Compound  Space group  System  Functional  Remark  Result
Ti$_2$RhGa  Cmmm  -  ML-DFT-r2SCAN  -  G 67 GPa
Nb$_3$Lu/amorphous HfSiO$_4$ interface  -  -  ML-DFT-r2SCAN  a learned potential made the glass; this method failed a lab check  effective metal work function 3.8 eV
MnNi$_2$Rh$_5$(105) slab  I4/mmm  -  ML-DFT-r2SCAN  -  specific surface energy 2.2 J/m^2
BC$_2$N  Cm  $\mathrm{H_{i}}$ center  an ML model of the study of a defect (r2SCAN, against HSE06's band edges)  further charges may be stable  mid-gap defect formation energy in the most favourable chemical-potential limit 3.4 eV